A fitted model's guesses for known or invented materials (not simulated directly):

Calculations on LaTeI (space group Pnma) with ML-r2SCAN+rVV10 yield a hole mass of 0.73 m_e.
Calculations on Fr4HBr3 (space group P-3m1) with ML-r2SCAN+rVV10 yield a hole mass of 10.0 m_e.
Calculations on CaCd4O5 (space group I4/m, No. 87) with ML-r2SCAN yield a hole mass of 1.24 m_e.
With ML-r2SCAN+rVV10, we obtain for B17H13N (space group I41cd, No. 110) a hole mass of 9.4 m_e.